ML-r²SCAN predicts that cubic Sr3NCl3 (Pm-3m) (remark: without LO-TO splitting) has a highest-frequency Γ mode without LO–TO splitting of 310 cm-1.

ML-r2SCAN+rVV10 gives amorphous Si68Cu27B5 oxynitride with 18% N (remark: a learned potential made the glass) a per-atom formation energy of -2.2 eV per atom.